# Predictions of a model fitted to DFT for known or invented materials

## GeS2 (I41/acd), Sb on Ge's site
ML-r²SCAN+rVV10 with HSE06 band edges results
remark: further charges may be stable
(0/−1) level's depth below the conduction band minimum: 1.31 eV

## Sb₂Te₂O (R3̄m), antisite oxygen on the antimony sublattice
ML-DD-RSH-CAM results
remark: further charges may be stable
(0/−1) level's depth below the conduction band minimum: 0.54 eV

## TlSrPSe₄ (P2₁/m), vacant thallium site
ML-DFT-HSE06 results
remark: further charges may be stable
(0/−1) level's depth below the conduction band minimum: 1.72 eV

## BaSr₄Au₂O₈ (I4/mmm), nitrogen-on-oxygen substitution
ML-DD-RSH-CAM results
remark: further charges may be stable
(0/−1) level's depth below the conduction band minimum: 1.10 eV

## CaZrV₂O₈ (I4̄m2), nickel-on-zirconium substitution
ML-r²SCAN with HSE06 band edges results
remark: further charges may be stable
(0/−1) level's depth below the conduction band minimum: 3.01 eV

## CdInPSe (R3m), lithium-on-cadmium substitution
ML-DD-RSH-CAM results
remark: further charges may be stable
(0/−1) level's depth below the conduction band minimum: 1.35 eV

## GaS (R3m), S vacancy
ML-r²SCAN+rVV10 with HSE06 band edges results
remark: further charges may be stable
(0/−1) level's depth below the conduction band minimum: 0.67 eV

## Cd2TeSe (P3m1), Te on Cd's site
ML-r²SCAN+rVV10 with HSE06 band edges results
remark: further charges may be stable
(0/−1) level's depth below the conduction band minimum: 0.07 eV

## In₃PO₄ (P6₃), silver-on-indium substitution
ML-DD-RSH-CAM results
remark: further charges may be stable
(0/−1) level's depth below the conduction band minimum: 0.46 eV

## hafnium trisulfide (P2₁/m), bromine-on-sulfur substitution
ML-DFT-HSE06 results
remark: further charges may be stable
(0/−1) level's depth below the conduction band minimum: 0.27 eV

## cadmium tin phosphide (I4̄2d), chromium-on-cadmium substitution
ML-DFT-HSE06 results
remark: further charges may be stable
(0/−1) level's depth below the conduction band minimum: 0.16 eV

## KNa₂BO₃ (Pmmn), carbon-on-oxygen substitution
ML-DFT-HSE06 results
remark: further charges may be stable
(0/−1) level's depth below the conduction band minimum: 1.04 eV